Machine-learning estimates, not calculations

cubic NbRh$_{3}$(111)/cubic Ir(110); surrogate r2SCAN+rVV10; separation work: 5.1 J/m²
F-43m GaAs(100) on Pm-3m KZnF3(100); surrogate r2SCAN+rVV10; separation work: 0.9 J/m²
tetragonal CuGaSe$_{2}$(110)/cubic ScF$_{3}$(110); surrogate r2SCAN+rVV10; separation work: 0.7 J/m²
cubic LaCd(100)/hexagonal Re(10$\bar{1}$0); surrogate r2SCAN+rVV10; separation work: 3.2 J/m²
P4/mmm Ba2Nb5O9(001) on Pm-3m NbO(100); surrogate r2SCAN+rVV10; separation work: 4 J/m²
Pnma Cd2GeAs4(001) on Fm-3m CaO(100); surrogate r2SCAN+rVV10; separation work: 0.4 J/m²
monoclinic SrBiO$_{3}$(10$\bar{1}$)/cubic LiAlSi(110); surrogate r2SCAN+rVV10; separation work: 3.2 J/m²
orthorhombic ZrSi(001)/tetragonal PdHg(101); surrogate r2SCAN+rVV10; separation work: 2.7 J/m²
cubic C(111)/cubic SnTe(100); surrogate r2SCAN+rVV10; separation work: 2.7 J/m²
cubic Mo$_{3}$Si(100)/cubic Cu(110); surrogate r2SCAN+rVV10; separation work: 4 J/m²
rhombohedral PdCoO$_{2}$(01$\bar{1}$2)/cubic Li$_{2}$S(110); surrogate r2SCAN+rVV10 (remark: this method failed a lab check: work of separation); separation work: 0.9 J/m²
tetragonal MoSi$_{2}$(101)/cubic Na(100); surrogate r2SCAN+rVV10; separation work: 1.5 J/m²
hexagonal ZrNi$_{3}$(10$\bar{1}$1)/cubic ScNi$_{2}$(110); surrogate r2SCAN+rVV10; separation work: 4.5 J/m²
Pm-3m KMgF3(110) on Pmc21 AlInN2(100) [wurtzite (11-20)]; surrogate r2SCAN+rVV10; separation work: 1.5 J/m²
orthorhombic CuSe$_{2}$(001)/rhombohedral RbTmS$_{2}$(10$\bar{1}$1); surrogate r2SCAN+rVV10 (remark: this method failed a lab check: work of separation); separation work: 0.6 J/m²
Fm-3m Co(100) on I4/mcm CoSn2(100); surrogate r2SCAN+rVV10; separation work: 2.2 J/m²
Zr(0001) on TiAl-ended Ti3AlC(001) (antiperovskite structure); surrogate r2SCAN+rVV10 (remark: this method has passed no lab check, and failed one on pairs that react); ideal work of separation (W$_{sep}$): 3.5 J/m²
I41/a CaWO4(001) on Fm-3m ZrO2(110); surrogate r2SCAN+rVV10; separation work: 1.1 J/m²
tetragonal Zr$_{3}$Si(100)/cubic PdGa(100); surrogate r2SCAN+rVV10; separation work: 3 J/m²
tetragonal HfSiS(001)/monoclinic NdB$_{3}$O$_{6}$(10$\bar{1}$); surrogate r2SCAN+rVV10 (remark: this method failed a lab check: work of separation); separation work: 0.4 J/m²
hexagonal MnAs(10$\bar{1}$0)/cubic Fe$_{3}$Si(110); surrogate r2SCAN+rVV10; separation work: 2.2 J/m²
P6/mmm BaAg5(0001) on Fm-3m Rb2Te(111); surrogate r2SCAN+rVV10 (remark: this method failed a lab check: work of separation); separation work: 0.5 J/m²
Ca(001)/Sr$_{2}$TiO$_{4}$(001) interface; surrogate r2SCAN+rVV10 (remark: this method failed a lab check: a work of adhesion's change between two substrates); ideal work of separation (W$_{sep}$): 0.8 J/m²
hexagonal TaB$_{2}$(0001)/hexagonal NbSi$_{2}$(0001); surrogate r2SCAN+rVV10; separation work: 5.2 J/m²